These calculated values have been blurred a little, so none is exact

crystal, space group, case, theory, remark, result
monoclinic HfO2, -, nearest-neighbor pair of an Y atom occupying a Hf site and Ca at a Hf site, approximate HSE06, the host may rearrange around Ca_Hf–Y_Hf(-1), -1/-3 charge-state transition energy above the VBM 1.5 eV
diamond cubic Si, Fd-3m, nearest-neighbor pair of a Mn_i interstitial and Au replacing a Si atom, approximate HSE06, -, ε(0/-1) − E_V 0.75 eV
4H-SiC, -, silicon at a carbon site beside a magnesium atom occupying a silicon site, approximate HSE06, -, transition level for 0/-1 relative to the VBM 1.9 eV
α-GaN, -, Zn on Ga's site next to a vacancy of Ga, approximate HSE06, Zn_Ga–v_Ga(+1) can rearrange into a lower defect; the host may rearrange around Zn_Ga–v_Ga(+1); Zn_Ga–v_Ga(0) can rearrange into a lower defect; the host may rearrange around Zn_Ga–v_Ga(0); Zn_Ga–v_Ga can rearrange into a lower defect, +1/0 level relative to the VBM 1.03 eV